FeTi3Sr2(PO4)6 (P1) was studied in ML-r2SCAN+U and HSE06, where its static ε_r equals 11.8.

Be8SiSe6 (P63cm) was studied in ML-r2SCAN meta-GGA, where its static ε_r equals 8.7.

Within ML-r2SCAN meta-GGA, HfAg6PbF14 (Pnn2) is found to have a static ε_r of 11.4.

ZnMgCl5·2H2O (Imma) was studied in ML-r2SCAN+U and HSE06, where its static ε_r equals 6.35.

ScCoO2F2 (P-3) was studied in ML-r2SCAN meta-GGA, where its static ε_r equals 11.7.

Within ML-r2SCAN and HSE06, NaCrO2 (R-3m) is found to have a static ε_r of 8.5.

Li4Hf3S8 (R-3m) was studied in ML-r2SCAN and r2SCAN+rVV10, where its static ε_r equals 29.0.

Ga7AlP8 (P21/m) was studied in ML-r2SCAN and r2SCAN+rVV10, where its static ε_r equals 11.2.